1. Al2Ni in Ibam, no. 72, (130) surface plane: ML-RPBE oxygen adsorption energy calculated with the RPBE functional -1.62 eV
2. I4/mmm KAgO(101) on F-43m AlP(110): ML-r2SCAN+rVV10 with HSE06 band edges valence band offset (film relative to the substrate) 0.45 eV
3. Ag2Br8CdH4Hg2Te2 in P1, no. 1: ML-HSE06 estimated band-gap energy 2.71 eV
4. AsFSeTcTe in P-1, no. 2: ML-r2SCAN+rVV10 enthalpy of formation -0.78 eV/atom
5. GdSc31O48 in R-3: ML-HSE06 estimated band-gap energy 5.74 eV
6. MgScAlSe4 in Pnma, Li on Se's site: ML-r2SCAN with HSE06 band edges (remark: further charges may be stable) (0/-1) defect level above the top of the valence band 2.36 eV
7. Li2Mg5S6 in P4_2/nmc, no. 137, (100) surface plane: ML-r2SCAN specific surface energy 0.58 J/m^2
8. AgCu4Mg5 in P2/m, no. 10: ML-r2SCAN enthalpy of formation -0.09 eV/atom
9. a-Si0.86B0.14OxNy (N/(N+O) = 0.5): ML-r2SCAN with HSE06's shift (remark: a learned potential made the glass; this method failed a lab check) estimated Tauc gap 5.04 eV
10. In0.4375Ga0.5625As0.9375Sb0.0625/In0.5Ga0.5As on GaAs0.4375Sb0.5625(110): ML-HSE06 with spin–orbit coupling (remark: this method failed a lab check) valence band offset (first layer relative to the second layer) 0.09 eV
11. Fe3Mg on amorphous SiO2: ML-r2SCAN (remark: a learned potential made the glass; this method failed a lab check) gate electrode EWF 3.45 eV
12. arsenic (As) in R-3m, no. 166, isolated P solute atom: ML-r2SCAN+rVV10 enthalpy of dissolution of the solute from its elemental form 0.21 eV
13. B2Fe2O7Sr in R32, no. 155: ML-r2SCAN+U and HSE06 high-frequency dielectric constant 2.75
14. C13H12ClN3O4 in C2/c, (100) surface, from the bulk band edges: ML-HSE06 ionization energy 5.79 eV
15. tetragonal BaHI (001) covered by cubic YB6 (110): ML-r2SCAN+rVV10 (remark: this method failed a lab check) ideal work of separation (W_sep) 0.42 J/m^2
16. amorphous Zr45Ti40La15 oxide: ML-r2SCAN with HSE06's shift (remark: a learned potential made the glass; this method failed a lab check) estimated Tauc gap 4.38 eV
17. ZnxCd1−xSe (x = 0.6875)/Zn0.5625Mg0.4375S0.125Se0.6875Te0.1875 heterostructure (substrate: GaAs(001)): ML-HSE06 with spin–orbit coupling (remark: this method failed a lab check) valence band offset (first layer relative to the second layer) -0.01 eV
18. SrSnxTi1−xO3 (x = 0.75)/PbZrO3 heterostructure (substrate: BaSnO3(001)): an ML model of a dielectric-dependent hybrid with spin–orbit coupling (remark: this method failed a lab check) conduction band offset (second layer relative to the first layer) -0.18 eV
19. O7Ra3Ta2 in I4/mmm, no. 139, neutral vacancy on the O sublattice (VO), O-rich: ML-r2SCAN E_form 6.49 eV
20. β-AlInxGa1−xO3 (x = 0.5)/β-(InxGa1−x)2O3 (x = 0.125) heterostructure (substrate: β-Ga2O3(010)): an ML model of a dielectric-dependent hybrid with spin–orbit coupling (remark: this method failed a lab check) valence band offset (first layer relative to the second layer) -0.01 eV
21. AsErO8Pb2 in Pmc2_1, no. 26, neutral vacancy on the O sublattice (VO), O-rich: ML-r2SCAN E_form 1.00 eV
22. In0.375Al0.625Sb/InSb on In0.5Al0.5Sb(001): ML-HSE06 with spin–orbit coupling (remark: this method failed a lab check) conduction band offset (second layer relative to the first layer) -0.69 eV
23. CoGeNiO4 in P4_122, no. 91, (211) surface plane, from the bulk band edges: ML-r2SCAN+U ionization energy 6.18 eV
24. Al6Ga4Pd4Sc13 in P-1, no. 2: ML-r2SCAN elastic shear modulus 46.9 GPa
25. VPt/4H-SiC (000-1): ML-r2SCAN with HSE06 band edges (remark: this method failed a lab check) electron barrier height 1.11 eV
26. MnNb36Si23 in I4/mmm, no. 139: ML-r2SCAN elastic shear modulus 118 GPa
27. AlO6Sb2 in P321, no. 150: ML-r2SCAN elastic shear modulus 101 GPa
28. Ru9Sc2Y in R-3m, no. 166: ML-HSE06 estimated band-gap energy 0.00 eV
29. Hf3V on amorphous ZrO2: ML-r2SCAN (remark: a learned potential made the glass; this method failed a lab check) gate electrode EWF 3.71 eV
30. Al3V15In2Si in Immm: ML-r2SCAN enthalpy of formation -0.15 eV/atom
31. Co77Pd10Sr13 metallic glass: ML-r2SCAN (remark: a learned potential made the glass; the modulus is about 15% above a fully relaxed glass's) elastic modulus 80 GPa
32. Bi2STe2 in R-3m, no. 166: ML-r2SCAN, over all directions conduction-band effective mass 0.136 m0